A fitted model's guesses for real and hypothetical materials (not calculations).

Calculations on ZrNa$_2$N$_2$ (C2/m) with ML-r2SCAN meta-GGA (remark: without LO-TO splitting) yield a highest optical phonon frequency at Γ of 680 1/cm.

With ML-r2SCAN meta-GGA, we obtain for Tm2Cu(SO4)2(TeO3)2 (P-1) (remark: without LO-TO splitting) a highest optical phonon frequency at Γ of 1190 1/cm.

With ML-r2SCAN meta-GGA, we obtain for Co$_2$NbKSi$_2$O$_{10}$ (P4bm) (remark: without LO-TO splitting) a highest optical phonon frequency at Γ of 1094 1/cm.

Calculations on MoMgCa$_2$O$_6$ (P2$_1$/c) with ML-r2SCAN meta-GGA (remark: without LO-TO splitting) yield a highest optical phonon frequency at Γ of 804 1/cm.

Calculations on V4Mo5O25 (I-4) with ML-r2SCAN+U (remark: without LO-TO splitting) yield a highest optical phonon frequency at Γ of 1055 1/cm.

With ML-r2SCAN meta-GGA, we obtain for CuTa$_2$MgO$_6$ (Pnma) (remark: without LO-TO splitting) a highest optical phonon frequency at Γ of 832 1/cm.

Calculations on Mn$_6$Lu$_5$Y$_3$Ge$_{11}$ (P$\bar{4}$m2) with ML-r2SCAN meta-GGA (remark: without LO-TO splitting) yield a highest optical phonon frequency at Γ of 283 1/cm.

Calculations on CuSe$_2$O$_6$ (P3m1) with ML-r2SCAN+U (remark: without LO-TO splitting) yield a highest optical phonon frequency at Γ of 904 1/cm.

With ML-r2SCAN meta-GGA, we obtain for In$_2$Pa$_3$Eu$_2$Sr$_6$P$_{12}$ (Cm) (remark: without LO-TO splitting) a highest optical phonon frequency at Γ of 323 1/cm.

With ML-r2SCAN meta-GGA, we obtain for Ga12Al4AsP15 (R3m) (remark: without LO-TO splitting) a highest optical phonon frequency at Γ of 437 1/cm.

With ML-r2SCAN+rVV10, we obtain for GaBeAsTe (Pca2$_1$) (remark: without LO-TO splitting) a highest optical phonon frequency at Γ of 514 1/cm.

Calculations on MoReBa$_6$SN$_6$ (Amm2) with ML-r2SCAN meta-GGA (remark: without LO-TO splitting) yield a highest optical phonon frequency at Γ of 900 1/cm.

Calculations on InAl$_3$B$_4$N$_8$ (R$\bar{3}$) with ML-r2SCAN meta-GGA (remark: without LO-TO splitting) yield a highest optical phonon frequency at Γ of 1413 1/cm.

With ML-r2SCAN+U, we obtain for Na2CaOsO6 (P21/c) (remark: without LO-TO splitting) a highest optical phonon frequency at Γ of 822 1/cm.

Calculations on NiGe$_2$O$_5$ (R3) with ML-r2SCAN+U (remark: without LO-TO splitting) yield a highest optical phonon frequency at Γ of 861 1/cm.

With ML-r2SCAN meta-GGA, we obtain for HfBa$_2$Se$_2$S$_2$ (I4/mmm) (remark: without LO-TO splitting) a highest optical phonon frequency at Γ of 335 1/cm.

Calculations on ZnKH$_2$F (Pnma) with ML-r2SCAN meta-GGA (remark: without LO-TO splitting) yield a highest optical phonon frequency at Γ of 1711 1/cm.

Calculations on Al$_4$Ni$_{13}$Sb$_2$Si$_2$Se$_{28}$ (C2/m) with ML-r2SCAN+U (remark: without LO-TO splitting) yield a highest optical phonon frequency at Γ of 445 1/cm.

With ML-r2SCANh, we obtain for HfLaSbO$_6$ (Pna2$_1$) (remark: without LO-TO splitting) a highest optical phonon frequency at Γ of 783 1/cm.

Calculations on MoW$_7$S$_{16}$ (P$\bar{1}$) with ML-r2SCAN+rVV10 (remark: without LO-TO splitting) yield a highest optical phonon frequency at Γ of 455 1/cm.

Calculations on KClO$_4$ (I4$_1$/a) with ML-r2SCAN meta-GGA (remark: without LO-TO splitting) yield a highest optical phonon frequency at Γ of 1144 1/cm.

With ML-r2SCAN meta-GGA, we obtain for Zr3Ge3N8 (P-3m1) (remark: without LO-TO splitting) a highest optical phonon frequency at Γ of 840 1/cm.

Calculations on InNi$_2$SbSe$_4$ (P1) with ML-r2SCAN+rVV10 (remark: without LO-TO splitting) yield a highest optical phonon frequency at Γ of 244 1/cm.

Calculations on LuLaO$_3$ (Pnma) with ML-r2SCAN meta-GGA (remark: without LO-TO splitting) yield a highest optical phonon frequency at Γ of 637 1/cm.

Calculations on ThPb$_2$S$_4$ (I$\bar{4}$2d) with ML-r2SCAN meta-GGA (remark: without LO-TO splitting) yield a highest optical phonon frequency at Γ of 287 1/cm.

Calculations on MnMg$_6$Se$_8$ (Fm$\bar{3}$m) with ML-r2SCAN meta-GGA (remark: without LO-TO splitting) yield a highest optical phonon frequency at Γ of 292 1/cm.

Calculations on NbLi$_3$O$_4$ (C2/m) with ML-r2SCAN meta-GGA (remark: without LO-TO splitting) yield a highest optical phonon frequency at Γ of 778 1/cm.

With ML-r2SCAN meta-GGA, we obtain for DyCuFe2O8 (P-1) (remark: without LO-TO splitting) a highest optical phonon frequency at Γ of 893 1/cm.

Calculations on Sr3Sb2Te2O4 (R-3m) with ML-r2SCAN+rVV10 (remark: without LO-TO splitting) yield a highest optical phonon frequency at Γ of 595 1/cm.

Calculations on C$_8$H$_8$Br$_2$CoN$_2$O$_2$ (C2/c) with ML-r2SCAN+rVV10 (remark: without LO-TO splitting) yield a highest optical phonon frequency at Γ of 3502 1/cm.

Calculations on Sr2TiO4 (P21/c) with ML-r2SCAN meta-GGA (remark: without LO-TO splitting) yield a highest optical phonon frequency at Γ of 808 1/cm.

With ML-r2SCAN meta-GGA, we obtain for Ba$_2$BrCl$_2$F (I4/mcm) (remark: without LO-TO splitting) a highest optical phonon frequency at Γ of 258 1/cm.